Surrogate-model predictions

CsO(010) grown on KInTe<sub>2</sub>(100) by estimated r2SCAN+rVV10 -> interface separation energy 0.34 J/m2
ZrB<sub>12</sub>(100) grown on LaRh<sub>2</sub>(100) by estimated r2SCAN+rVV10 -> interface separation energy 3.8 J/m2
LaMg(100) grown on SrHfO<sub>3</sub>(001) by estimated r2SCAN+rVV10 (remark: this method failed a lab check: work of separation) -> interface separation energy 1.39 J/m2
P42/nmc Nb4O5(100) on P4/mmm MnAl(001) by estimated r2SCAN+rVV10 -> interface separation energy 3.34 J/m2
P-3m1 PtTe2(0001) on I41md TaAs(103) by estimated r2SCAN+rVV10 -> interface separation energy 0.61 J/m2
InBi(102) grown on Cu<sub>3</sub>Sn(100) by estimated r2SCAN+rVV10 -> interface separation energy 1.14 J/m2
Co<sub>2</sub>B(101) grown on ZrSiS(001) by estimated r2SCAN+rVV10 -> interface separation energy 1.58 J/m2
TaN(10-10) [P-6m2] grown on MgGeP<sub>2</sub>(101) by estimated r2SCAN+rVV10 (remark: this method failed a lab check: work of separation) -> interface separation energy 1.05 J/m2
Fm-3m VN(100) on P-6m2 WC(11-20) by estimated r2SCAN+rVV10 -> interface separation energy 3.54 J/m2
Ti<sub>2</sub>C(100) grown on CsAu(100) by estimated r2SCAN+rVV10 (remark: this method failed a lab check: work of separation) -> interface separation energy 1.6 J/m2
Na(110)/baddeleyite-structured HfO<sub>2</sub>(111) by estimated r2SCAN+rVV10 (remark: this method failed a lab check: a work of adhesion's change between two substrates) -> work of interfacial separation per unit area 0.68 J/m2
Pt<sub>6</sub>Si<sub>5</sub>(001) grown on SrIn<sub>2</sub>P<sub>2</sub>(0001) by estimated r2SCAN+rVV10 (remark: this method failed a lab check: work of separation) -> interface separation energy 2.38 J/m2
Pm-3m BaNbO3(100) on P21/c Ca3WO6(001) by estimated r2SCAN+rVV10 (remark: this method failed a lab check: work of separation) -> interface separation energy 2.83 J/m2
cubic GeTe(111) grown on BaBr<sub>2</sub>(001) by estimated r2SCAN+rVV10 -> interface separation energy 0.31 J/m2
Ca<sub>3</sub>SnO(110) grown on KAuO<sub>2</sub>(011) by estimated r2SCAN+rVV10 -> interface separation energy 1.19 J/m2
Pm-3m HfRu(110) on P-4m2 Si3Ge(112) [diamond structure (110)] by estimated r2SCAN+rVV10 (remark: this method failed a lab check: work of separation) -> interface separation energy 3.71 J/m2
Sr<sub>2</sub>Nb<sub>2</sub>O<sub>7</sub>(010) grown on KTbS<sub>2</sub>(10-14) by estimated r2SCAN+rVV10 -> interface separation energy 0.69 J/m2
BaI<sub>2</sub>(001) grown on BeO(10-10) by estimated r2SCAN+rVV10 -> interface separation energy 0.45 J/m2
tetragonal PbTiO<sub>3</sub>(100) grown on BeTe(110) by estimated r2SCAN+rVV10 -> interface separation energy 0.63 J/m2
RuAl(100) grown on Rb<sub>2</sub>HgO<sub>2</sub>(001) by estimated r2SCAN+rVV10 (remark: this method failed a lab check: work of separation) -> interface separation energy 0.48 J/m2
Ti<sub>6</sub>O(10-10) grown on SrCaSn(100) by estimated r2SCAN+rVV10 (remark: this method failed a lab check: work of separation) -> interface separation energy 1.8 J/m2
CoSi(111) grown on BaCO<sub>3</sub>(001) by estimated r2SCAN+rVV10 (remark: this method failed a lab check: work of separation) -> interface separation energy 0.58 J/m2
Fm-3m Pb(100) on Fm-3m DyH2(110) by estimated r2SCAN+rVV10 -> interface separation energy 0.97 J/m2
I4/mcm Ta2B(101) on Fm-3m Pd(100) by estimated r2SCAN+rVV10 -> interface separation energy 5.34 J/m2